Machine-learning estimates for materials that may not exist (not simulated directly).

Within ML-r2SCAN, Cd3Rh2Mg3(0001) (P-62m, no. 189) is found to have a surface formation energy of 0.96 J/m^2.